Estimates from a network trained on simulations for known or invented materials.

Br6CrCs3 (space group R-3c, No. 167) by ML-r2SCAN+U+rVV10 shifted to the HSE06 gap => Abbe number 18.0
Cu2F8NaTl (space group I422, No. 97) by ML-r2SCAN shifted to the HSE06 gap => Abbe number 40.8
Zr3Ni3Bi4Te3O24 (space group P-3) by ML-r2SCAN shifted to the HSE06 gap + SOC => Abbe number 22.3
Mg2O8Pt3 (space group C2/m, No. 12) by ML-r2SCAN shifted to the HSE06 gap => Abbe number 16.6